Estimated by a model fitted to DFT

ML-predicted r²SCAN+rVV10 predicts that Mo(110) on a LaMg3(111) substrate has a work of separation per unit area of 2.74 J/m2.
ML-predicted r²SCAN+rVV10 predicts that Sc2C(01-11) on a PrMg(110) substrate has a work of separation per unit area of 1.84 J/m2.
ML-predicted r²SCAN+rVV10 predicts that TiIr3(110) on a cubic GaN(110) substrate (remark: this method failed a lab check: work of separation) has a work of separation per unit area of 2.71 J/m2.
ML-predicted r²SCAN+rVV10 gives Tc(10-11) on a CuCl(110) substrate (remark: this method failed a lab check: work of separation) a work of separation per unit area of 2.15 J/m2.
ML-predicted r²SCAN+rVV10 predicts that Sr(10-11) on an AlAs(110) substrate (remark: this method failed a lab check: work of separation) has a work of separation per unit area of 1.33 J/m2.
ML-predicted r²SCAN+rVV10 predicts that ZrTe2(0001) on a CdUO4(010) substrate (remark: this method failed a lab check: work of separation) has a work of separation per unit area of 0.31 J/m2.
ML-predicted r²SCAN+rVV10 predicts that I4/m Hf5Te4(110) on Fm-3m LaS(100) has a work of separation per unit area of 0.87 J/m2.
ML-predicted r²SCAN+rVV10 gives ZrGe(010) on a TbTe(100) substrate a work of separation per unit area of 1.33 J/m2.
ML-predicted r²SCAN+rVV10 gives NiB(010) on a CoSi(100) substrate a work of separation per unit area of 2.87 J/m2.
ML-predicted r²SCAN+rVV10 predicts that Rb2PtC2(10-10) on a CaSb2O6(10-12) substrate has a work of separation per unit area of 0.76 J/m2.
ML-predicted r²SCAN+rVV10 predicts that ScPt(110) on a Pt2Ge(10-10) substrate has a work of separation per unit area of 3.36 J/m2.
ML-predicted r²SCAN+rVV10 gives MgAg(100) on a Nb3Si(100) substrate a work of separation per unit area of 2.43 J/m2.